A fitted model's guesses for real and hypothetical materials:

Calculations on cubic Li$_{2}$Zn$_{3}$O$_{4}$ (space group I$\bar{4}$3m) with ML-r²SCAN+SOC yield a valence spin splitting coefficient α of 0.0285 eV Å.

Calculations on Pr3TbO6 (space group R-3) with ML-r²SCAN+SOC yield a valence spin splitting coefficient α of 0.0000 eV Å.

Calculations on rhombohedral Y$_{3}$Ag$_{3}$ZrTe$_{8}$ (space group R$\bar{3}$m) with ML-r²SCAN+SOC yield a valence spin splitting coefficient α of 0.0000 eV Å.

Calculations on monoclinic NaLi$_{4}$AlO$_{4}$ (space group P2$_{1}$/c) with ML-r²SCAN+SOC yield a valence spin splitting coefficient α of 0.0000 eV Å.

Calculations on tetragonal Rb$_{7}$Cd$_{3}$Br$_{13}$ (space group I4/mcm) with ML-r²SCAN+SOC yield a valence spin splitting coefficient α of 0.0000 eV Å.

With ML-r²SCAN+SOC, we obtain for Hg2GeSnP4 (space group I-4) a valence spin splitting coefficient α of 0.2211 eV Å.

Calculations on orthorhombic CsMoO$_{2}$(PO$_{4}$) (space group Fddd) with ML-r²SCAN+SOC yield a valence spin splitting coefficient α of 0.0000 eV Å.

Calculations on C2H9AgN2O2 (space group P2_1/c) with ML-r²SCAN+SOC yield a valence spin splitting coefficient α of 0.0000 eV Å.

With ML-r²SCAN+SOC, we obtain for Mn16H15Br3Se2 (space group P-1) a valence spin splitting coefficient α of 0.0000 eV Å.

Calculations on monoclinic trilithium niobate (space group C2/m) with ML-r²SCAN+SOC yield a valence spin splitting coefficient α of 0.0000 eV Å.

With ML-r²SCAN+SOC, we obtain for triclinic C$_{21}$H$_{23}$NO$_{5}$S (space group P1) a valence spin splitting coefficient α of 0.0261 eV Å.

With ML-r²SCAN+SOC, we obtain for trigonal LiAgGeF$_{6}$ (space group P$\bar{3}$1c) a valence spin splitting coefficient α of 0.0000 eV Å.

Calculations on Cs(NH3)2NH2 (space group C2221) with ML-r²SCAN+SOC yield a valence spin splitting coefficient α of 0.0730 eV Å.

With ML-r²SCAN+SOC, we obtain for orthorhombic RaMgOSe (space group Pbcm) a valence spin splitting coefficient α of 0.0000 eV Å.

With ML-r²SCAN+SOC, we obtain for rhombohedral K$_{2}$TiCr$_{3}$O$_{12}$ (space group R$\bar{3}$m) a valence spin splitting coefficient α of 0.0000 eV Å.

Calculations on monoclinic C$_{16}$H$_{18}$Cl$_{2}$N$_{2}$Ge (space group P2$_{1}$/m) with ML-r²SCAN+SOC yield a valence spin splitting coefficient α of 0.0000 eV Å.